Estimates, from a fitted model

Columns: ML-estimated lattice part of the thermal conductivity [W/(m K)]; ML-estimated shear modulus [GPa]; ML-estimated volume per atom [Å³]; ML-estimated total thermal conductivity [W m⁻¹ K⁻¹]; ML-estimated Debye temperature [K]
strontium barium iron antimonide Sr₀.₈₆₄₈Ba₀.₀₇₅₂Fe₄Sb₁₂.₀₈ = 1.72, 52, 23, 1.8, 290
terbium phosphide TbP₂ = 4.14, 53, 20, 3.0, 361
Ti₀.₀₂Si₀.₂₉₇Ge₀.₆₉₃S = 2.67, 16.6, 23, 2.0, 264
intermetallic AlVPd₂ (Fm-3m) = 4.14, 45.5, 14.4, 10, 260
holmium copper antimonide HoCuSb = 3.89, 49.1, 21, 9, 288